Surrogate-model predictions

- α-quartz silica (P3₂21, #154), C_Si–Si_O: ML-estimated HSE06 hybrid DFT (remark: shallow levels aren't counted) trap level Et − Ev (3+/2+) 0.44 eV
- wurtzite aluminum nitride, Mn_Al–N_Al: surrogate HSE06 hybrid DFT (remark: shallow levels aren't counted) trap level Et − Ev (3-/4-) 5.06 eV
- zinc-blende GaAs (F-43m), Cl on As's site next to Se on As's site: estimated HSE06 hybrid DFT (remark: shallow levels aren't counted) trap level Et − Ev (3+/+) 0.61 eV
- 3C-SiC (F-43m), Bi on C's site next to interstitial Li: ML-predicted HSE06 hybrid DFT binding energy of the complex (Bi_C⁰ + Liᵢ⁺ + e⁻ -> (Bi_C–Liᵢ)⁰, isolated defects minus complex) 0.44 eV
- zinc-blende gallium antimonide (F-43m, #216), Zrᵢ migration, q=+1: ML-estimated r2SCAN meta-GGA migration barrier 1.59 eV
- bixbyite indium oxide (Ia-3, #206), Ca_In–Liᵢ: ML-HSE06 hybrid DFT binding energy of the complex (Ca_In⁻ + Liᵢ⁺ -> (Ca_In–Liᵢ)⁰, isolated defects minus complex) 0.56 eV
- wurtzite zinc oxide, Feᵢ–Mnᵢ: ML-estimated HSE06 hybrid DFT binding energy of the complex (neutral defects, isolated defects minus complex) 0.63 eV
- AlAs (F-43m), P migration by the vacancy mechanism, zinc-blende, on As's site, paired with a vacancy of As, charge -1: ML-HSE06 hybrid DFT migration barrier 2.51 eV
- tetragonal strontium titanate (I4/mcm, #140), S_O–Sn_Ti: ML-predicted HSE06 hybrid DFT binding energy of the complex (S_O²⁺ + Sn_Ti⁰ -> (S_O–Sn_Ti)²⁺, isolated defects minus complex) -0.11 eV
- m-zirconia, Mg_Zr–Y_Zr: ML-HSE06 hybrid DFT binding energy of the complex (neutral defects, isolated defects minus complex) 0.94 eV
- hafnon (hafnium silicate), Cl_O–N_O: surrogate HSE06 hybrid DFT (remark: shallow levels aren't counted) trap level Et − Ev (2+/+) 1.35 eV
- HfO2 (Pca21), N on O's site next to interstitial Mn: ML-estimated HSE06 hybrid DFT (remark: shallow levels aren't counted) trap level Et − Ev (+/0) 3.17 eV
- bromellite (BeO), Ag on Be's site next to Ti on Be's site: surrogate HSE06 hybrid DFT (remark: shallow levels aren't counted) trap depth Ec − Et (2+/+) 8.32 eV
- quartz-type germanium dioxide, B_Ge–S_O: ML-HSE06 hybrid DFT (remark: shallow levels aren't counted) trap level Et − Ev (3+/+) 1.04 eV
- hexagonal boron nitride, I_N–V_N: estimated HSE06 hybrid DFT binding energy of the complex (neutral defects, isolated defects minus complex) 2.43 eV
- cubic yttrium oxide, N_O–Kᵢ: estimated HSE06 hybrid DFT binding energy of the complex (EF = Ev + Eg/2, isolated defects minus complex) 0.53 eV
- rhombohedral LaAlO3 (R-3c), B on Al's site next to Mg on Al's site: ML-predicted HSE06 hybrid DFT (remark: shallow levels aren't counted) trap level Et − Ev (0/-) 0.77 eV
- theta-alumina, P_O–Kᵢ: estimated HSE06 hybrid DFT binding energy of the complex (neutral defects, isolated defects minus complex) 4.32 eV
- ceria (CeO₂), In_Ce–Sc_Ce: surrogate HSE06 hybrid DFT (remark: shallow levels aren't counted) trap level Et − Ev (0/2-) 1.13 eV
- InP (F-43m), Ti migration by the interstitial mechanism, zinc-blende, charge +1: estimated r2SCAN meta-GGA migration barrier 1.31 eV
- beta-silicon nitride, O_N–Feᵢ: estimated HSE06 hybrid DFT binding energy of the complex (n-type limit, EF = Ec, isolated defects minus complex) 0.68 eV
- beta-gallium oxide, P_O–Zr_Ga: ML-HSE06 hybrid DFT (remark: shallow levels aren't counted) trap depth Ec − Et (2+/0) 1.95 eV
- 2H-tungsten disulfide, Cd_W–Fe_W: estimated HSE06 hybrid DFT binding energy of the complex (Cd_W³⁻ + Fe_W⁰ -> (Cd_W–Fe_W)³⁻, isolated defects minus complex) 0.06 eV
- fluorite-type calcium fluoride (Fm-3m, #225), V_F-mediated N_F diffusion, q=-1: estimated r2SCAN meta-GGA migration barrier 1.55 eV